Values estimated by a neural network for known or invented materials

formula & symmetry & method & result \\
\hline
Ca$_3$Rb$_2$Br$_8$ & #191 & ML-r²SCAN+rVV10 shifted to the HSE06 gap & ideal solar conversion efficiency of a 0.5 micron thick PV cell without phonon-assisted absorption 0.0 % \\
BaIr5B3 & P1 & ML-r²SCAN & elastic stiffness C33 333 GPa \\
Ga$_2$Ni$_4$Hf$_4$SbAs & #82 & ML-r²SCAN+rVV10 and r²SCAN & largest effective transverse piezoelectric coefficient of a clamped film 0.218 C m⁻² \\
Hf2TaGaGePN8 & Cmmm & ML-r²SCAN & calculated density 8.51 g/cm³ \\